GeO$_{6}$S$_{2}$ [P2$_{1}$/c], Al incorporated on the Ge sublattice (AlGe); ML-DFT-HSE06 (remark: further charges may be stable); transition level above valence band (0/-1): 1.42 eV
CdMgTe$_{4}$Zn$_{2}$ [I$\bar{4}$2m], Co incorporated on the Mg sublattice (CoMg); ML-r2SCAN+rVV10 with HSE06 band edges (remark: further charges may be stable); transition level above valence band (0/-1): 1.74 eV
CdK$_{6}$Te$_{4}$ [P6$_{3}$mc], Te vacancy (VTe); ML-r2SCAN+rVV10 with HSE06 band edges (remark: further charges may be stable); transition level above valence band (0/-1): 2.58 eV
Li$_{4}$O$_{5}$U [I4/m], Au incorporated on the U sublattice (AuU); ML-r2SCAN with HSE06 band edges (remark: further charges may be stable); transition level above valence band (0/-1): 1.57 eV
BiPO4 [P21/m], Sn on Bi's site; ML-r2SCAN with HSE06 band edges (remark: further charges may be stable); transition level above valence band (0/-1): 2.39 eV
SiN2 [Pa-3], C on N's site; ML-r2SCAN with HSE06 band edges (remark: further charges may be stable); transition level above valence band (0/-1): 1.13 eV
CuGeSe$_{7}$Y$_{3}$ [P6$_{3}$], N incorporated on the Se sublattice (NSe); ML-DFT-HSE06 (remark: further charges may be stable); transition level above valence band (0/-1): 0.27 eV
MoS$_{16}$W$_{7}$ [P$\bar{6}$m2], S vacancy (VS); ML-DFT-HSE06 (remark: further charges may be stable); transition level above valence band (0/-1): 1.02 eV